Machine-learning estimates, not calculations

formula, system, theory, binding energy of the complex (isolated defects minus complex) for Hf_{W}⁻ + Mg_{W}⁻ ⇌ (Hf_{W}-Mg_{W})²⁻ [eV]
2H-WSe2, hafnium on the tungsten site adjacent to magnesium on the tungsten site, surrogate HSE06, 0.44